Neural-network predictions for materials that may not exist (not simulated directly).

crystal  functional  remark  result
GaAs–InP$_{0.625}$As$_{0.375}$ heterointerface grown on InP(001)  ML-HSE06 with spin–orbit coupling  this method failed a lab check  hole barrier from GaAs into InAs$_{0.375}$P$_{0.625}$ 0.4 eV
Al$_{0.875}$In$_{0.125}$N–Al$_{0.8125}$In$_{0.1875}$N heterointerface grown on GaN(0001)  ML-HSE06 with spin–orbit coupling  this method failed a lab check  hole barrier from In$_{0.125}$Al$_{0.875}$N into In$_{0.1875}$Al$_{0.8125}$N -0.2 eV
Ga$_{0.25}$Al$_{0.75}$N–In$_{0.3125}$Al$_{0.375}$Ga$_{0.3125}$N heterointerface grown on GaN(0001)  ML-HSE06 with spin–orbit coupling  this method failed a lab check  hole barrier from Al$_{0.75}$Ga$_{0.25}$N into In$_{0.3125}$Al$_{0.375}$Ga$_{0.3125}$N -0.5 eV
AlP–Hg$_{0.4375}$Zn$_{0.25}$Mg$_{0.3125}$S$_{0.6875}$Te$_{0.3125}$ heterointerface grown on MgS$_{0.5}$Se$_{0.5}$(110)  ML-HSE06 with spin–orbit coupling  this method failed a lab check  hole barrier from AlP into Hg$_{0.4375}$Zn$_{0.25}$Mg$_{0.3125}$S$_{0.6875}$Te$_{0.3125}$ -0.2 eV
Mg$_{0.3125}$Cd$_{0.6875}$Te–Al$_{0.5625}$In$_{0.4375}$Sb heterointerface grown on CdTe(001)  ML-HSE06 with spin–orbit coupling  this method failed a lab check  hole barrier from Cd$_{0.6875}$Mg$_{0.3125}$Te into In$_{0.4375}$Al$_{0.5625}$Sb -0.8 eV
Si0.8125Ge0.1875/Si0.40625Ge0.59375 on Si0.75Ge0.25(001)  ML-HSE06 with spin–orbit coupling  this method failed a lab check  hole barrier from Si$_{0.8125}$Ge$_{0.1875}$ into Si$_{0.40625}$Ge$_{0.59375}$ -0.4 eV
Ge–Ge$_{0.96875}$Si$_{0.03125}$ heterointerface grown on AlAs$_{0.875}$Sb$_{0.125}$(001)  ML-HSE06 with spin–orbit coupling  this method failed a lab check  hole barrier from Ge into Si$_{0.03125}$Ge$_{0.96875}$ 0.0 eV
In$_{0.4375}$Ga$_{0.5625}$As$_{0.375}$Sb$_{0.625}$–In$_{0.0625}$Al$_{0.9375}$As$_{0.3125}$P$_{0.6875}$ heterointerface grown on GaAs(110)  ML-HSE06 with spin–orbit coupling  this method failed a lab check  hole barrier from In$_{0.4375}$Ga$_{0.5625}$As$_{0.375}$Sb$_{0.625}$ into In$_{0.0625}$Al$_{0.9375}$As$_{0.3125}$P$_{0.6875}$ 1.8 eV
GaAs/Al0.25Ga0.75P on In0.25Ga0.75As(001)  ML-HSE06 with spin–orbit coupling  this method failed a lab check  hole barrier from GaAs into Al$_{0.25}$Ga$_{0.75}$P 0.4 eV
In$_{0.625}$Ga$_{0.375}$As$_{0.6875}$P$_{0.3125}$–InAs heterointerface grown on AlAs(001)  ML-HSE06 with spin–orbit coupling  this method failed a lab check  hole barrier from In$_{0.625}$Ga$_{0.375}$As$_{0.6875}$P$_{0.3125}$ into InAs -0.3 eV
GaAs–In$_{0.3125}$Al$_{0.5625}$Ga$_{0.125}$P heterointerface grown on Ge(110)  ML-HSE06 with spin–orbit coupling  this method failed a lab check  hole barrier from GaAs into In$_{0.3125}$Al$_{0.5625}$Ga$_{0.125}$P 0.8 eV
Cd$_{0.5}$Mg$_{0.5}$S$_{0.9375}$Se$_{0.0625}$–In$_{0.375}$Ga$_{0.625}$As$_{0.125}$P$_{0.875}$ heterointerface grown on Ge(001)  ML-HSE06 with spin–orbit coupling  this method failed a lab check  hole barrier from Cd$_{0.5}$Mg$_{0.5}$S$_{0.9375}$Se$_{0.0625}$ into In$_{0.375}$Ga$_{0.625}$As$_{0.125}$P$_{0.875}$ -1.4 eV
GaAs0.375Sb0.625/AlAs0.375Sb0.625 on GaSb(110)  ML-HSE06 with spin–orbit coupling  this method failed a lab check  hole barrier from GaAs$_{0.375}$Sb$_{0.625}$ into AlAs$_{0.375}$Sb$_{0.625}$ 0.5 eV
ZnTe$_{0.5625}$S$_{0.4375}$–In$_{0.3125}$Ga$_{0.6875}$As$_{0.125}$P$_{0.875}$ heterointerface grown on GaAs(001)  ML-HSE06 with spin–orbit coupling  this method failed a lab check  hole barrier from ZnS$_{0.4375}$Te$_{0.5625}$ into In$_{0.3125}$Ga$_{0.6875}$As$_{0.125}$P$_{0.875}$ 0.1 eV
Al$_{0.75}$Ga$_{0.25}$P$_{0.625}$Sb$_{0.375}$–Al$_{0.5}$Ga$_{0.5}$As$_{0.75}$P$_{0.25}$ heterointerface grown on GaP(001)  ML-HSE06 with spin–orbit coupling  this method failed a lab check  hole barrier from Al$_{0.75}$Ga$_{0.25}$P$_{0.625}$Sb$_{0.375}$ into Al$_{0.5}$Ga$_{0.5}$As$_{0.75}$P$_{0.25}$ 0.5 eV
InAs–Ga$_{0.4375}$Al$_{0.5625}$As heterointerface grown on InP(001)  ML-HSE06 with spin–orbit coupling  this method failed a lab check  hole barrier from InAs into Al$_{0.5625}$Ga$_{0.4375}$As 0.3 eV
In$_{0.3125}$Ga$_{0.6875}$As$_{0.5625}$Sb$_{0.4375}$–Zn$_{0.125}$Mg$_{0.875}$S$_{0.75}$Te$_{0.25}$ heterointerface grown on InP(001)  ML-HSE06 with spin–orbit coupling  this method failed a lab check  hole barrier from In$_{0.3125}$Ga$_{0.6875}$As$_{0.5625}$Sb$_{0.4375}$ into Zn$_{0.125}$Mg$_{0.875}$S$_{0.75}$Te$_{0.25}$ 1.7 eV
ZnTe$_{0.3125}$S$_{0.6875}$–In$_{0.25}$Al$_{0.75}$As$_{0.375}$P$_{0.625}$ heterointerface grown on ZnSe(110)  ML-HSE06 with spin–orbit coupling  this method failed a lab check  hole barrier from ZnS$_{0.6875}$Te$_{0.3125}$ into In$_{0.25}$Al$_{0.75}$As$_{0.375}$P$_{0.625}$ 0.0 eV
Ga$_{0.5625}$In$_{0.4375}$As–Cd$_{0.375}$Hg$_{0.625}$S heterointerface grown on GaAs(001)  ML-HSE06 with spin–orbit coupling  this method failed a lab check  hole barrier from In$_{0.4375}$Ga$_{0.5625}$As into Hg$_{0.625}$Cd$_{0.375}$S 0.8 eV
In$_{0.3125}$Al$_{0.6875}$As$_{0.25}$P$_{0.75}$–Mg$_{0.9375}$Zn$_{0.0625}$S heterointerface grown on Si$_{0.25}$Ge$_{0.75}$(001)  ML-HSE06 with spin–orbit coupling  this method failed a lab check  hole barrier from In$_{0.3125}$Al$_{0.6875}$As$_{0.25}$P$_{0.75}$ into Zn$_{0.0625}$Mg$_{0.9375}$S 2.0 eV
Ga$_{0.3125}$In$_{0.6875}$As–AlP$_{0.8125}$As$_{0.1875}$ heterointerface grown on GaAs(110)  ML-HSE06 with spin–orbit coupling  this method failed a lab check  hole barrier from In$_{0.6875}$Ga$_{0.3125}$As into AlAs$_{0.1875}$P$_{0.8125}$ 1.1 eV
Mg$_{0.0625}$Cd$_{0.9375}$Se–In$_{0.1875}$Al$_{0.8125}$As$_{0.5625}$Sb$_{0.4375}$ heterointerface grown on GaSb(001)  ML-HSE06 with spin–orbit coupling  this method failed a lab check  hole barrier from Cd$_{0.9375}$Mg$_{0.0625}$Se into In$_{0.1875}$Al$_{0.8125}$As$_{0.5625}$Sb$_{0.4375}$ -1.0 eV
In$_{0.3125}$Ga$_{0.6875}$As$_{0.8125}$Sb$_{0.1875}$–Si heterointerface grown on Ge(001)  ML-HSE06 with spin–orbit coupling  this method failed a lab check  hole barrier from In$_{0.3125}$Ga$_{0.6875}$As$_{0.8125}$Sb$_{0.1875}$ into Si 0.5 eV
GaP–MgSe$_{0.125}$S$_{0.875}$ heterointerface grown on GaAs$_{0.3125}$P$_{0.6875}$(001)  ML-HSE06 with spin–orbit coupling  this method failed a lab check  hole barrier from GaP into MgS$_{0.875}$Se$_{0.125}$ 1.8 eV
Mg$_{0.4375}$Hg$_{0.5625}$S–Ga$_{0.3125}$In$_{0.6875}$As heterointerface grown on AlP$_{0.6875}$Sb$_{0.3125}$(001)  ML-HSE06 with spin–orbit coupling  this method failed a lab check  hole barrier from Hg$_{0.5625}$Mg$_{0.4375}$S into In$_{0.6875}$Ga$_{0.3125}$As -1.3 eV
Cd$_{0.75}$Zn$_{0.25}$Se–Cd$_{0.875}$Hg$_{0.125}$Te heterointerface grown on CdTe(110)  ML-HSE06 with spin–orbit coupling  this method failed a lab check  hole barrier from Zn$_{0.25}$Cd$_{0.75}$Se into Hg$_{0.125}$Cd$_{0.875}$Te -0.5 eV
Al$_{0.5}$Ga$_{0.5}$P$_{0.9375}$Sb$_{0.0625}$–Hg$_{0.125}$Zn$_{0.375}$Mg$_{0.5}$Se heterointerface grown on InP(001)  ML-HSE06 with spin–orbit coupling  this method failed a lab check  hole barrier from Al$_{0.5}$Ga$_{0.5}$P$_{0.9375}$Sb$_{0.0625}$ into Hg$_{0.125}$Zn$_{0.375}$Mg$_{0.5}$Se 1.0 eV
Ga$_{0.4375}$Al$_{0.5625}$P–Al$_{0.9375}$In$_{0.0625}$P heterointerface grown on AlAs$_{0.625}$P$_{0.375}$(001)  ML-HSE06 with spin–orbit coupling  this method failed a lab check  hole barrier from Al$_{0.5625}$Ga$_{0.4375}$P into In$_{0.0625}$Al$_{0.9375}$P 0.2 eV
GaAs–InAs heterointerface grown on GaSb(110)  ML-HSE06 with spin–orbit coupling  this method failed a lab check  hole barrier from GaAs into InAs 0.3 eV
Ga$_{0.1875}$In$_{0.8125}$As–Cd$_{0.3125}$Mg$_{0.6875}$S$_{0.875}$Te$_{0.125}$ heterointerface grown on Ge$_{0.875}$Sn$_{0.125}$(110)  ML-HSE06 with spin–orbit coupling  this method failed a lab check  hole barrier from In$_{0.8125}$Ga$_{0.1875}$As into Cd$_{0.3125}$Mg$_{0.6875}$S$_{0.875}$Te$_{0.125}$ 1.6 eV
InAs–In$_{0.1875}$Al$_{0.8125}$As$_{0.75}$Sb$_{0.25}$ heterointerface grown on GaSb(001)  ML-HSE06 with spin–orbit coupling  this method failed a lab check  hole barrier from InAs into In$_{0.1875}$Al$_{0.8125}$As$_{0.75}$Sb$_{0.25}$ 0.0 eV
AlSb$_{0.6875}$As$_{0.3125}$–Al$_{0.625}$Ga$_{0.375}$As$_{0.4375}$Sb$_{0.5625}$ heterointerface grown on InP$_{0.625}$Sb$_{0.375}$(001)  ML-HSE06 with spin–orbit coupling  this method failed a lab check  hole barrier from AlAs$_{0.3125}$Sb$_{0.6875}$ into Al$_{0.625}$Ga$_{0.375}$As$_{0.4375}$Sb$_{0.5625}$ -0.1 eV